Approximate values: calculated results with some random noise added.

For a Sr atom occupying a Hf lattice site paired with a Ca atom occupying a Hf lattice site in baddeleyite-type HfO2 (remark: the host may rearrange around Ca_Hf–Sr_Hf(-1); the host may rearrange around Ca_Hf–Sr_Hf(-2)), the E(−/2−) - E_VBM expected from approximate r²SCAN is 0.51 eV.
We report the approximate HSE energy of segregation from the silicon interior to the interface for Cl_i at the Ge/Si(111) heterointerface (1.95 × 10¹⁴ atoms per square centimeter) (remark: another sort of site lies lower) as about -0.27 eV.
Applied to diffusion of Ni-site Ti via Ni vacancies in Ni, approximate r²SCAN gives the activation energy of diffusion as about 2.85 eV.
As for zircon-type HfSiO4 (101)/tetragonal Ga2AsP (112) [zincblende (110)], the valence band offset of the film with respect to the substrate with approximate r²SCAN+rVV10 with HSE06 band edges comes out at about -2.5 eV.
The pair binding energy (Fermi energy at the valence band edge, positive means attraction) obtained with approximate HSE for a Li interstitial defect paired with a Ca atom occupying a Ga lattice site in GaN is about 0.54 eV.
System: the Mg–vacancy pair in cubic diamond (C); functional: approximate HSE; pair binding energy (neutral pair from neutral constituents, positive means attraction): 9.3 eV.
For Cu as an interstitial at the interface of GaAs on Ge(001) (1.55×10¹⁴ per cm²) (remark: another sort of site lies lower), the approximate r²SCAN partition energy in GaAs relative to Ge is 0.19 eV.
The approximate r²SCAN vacancy formation energy for diffusion of W-site Cr via W vacancies in W (remark: The final single points moved r2SCAN's barrier by +0.25 eV, so it depends on the k-points, or on which electronic state a run finds) is about 4.0 eV.
